A fitted model's guesses.

Formula & Symmetry & Theory & Result \\
\hline
NiRuSb6 & C2/m, No. 12 & ML-r²SCAN & Curie Weiss temperature 18 K \\
Au3Sn2 & Fdd2, No. 43 & ML-r²SCAN & absorption of a small sphere in water (400 to 700 nm) 10.8 μm²/μm³ \\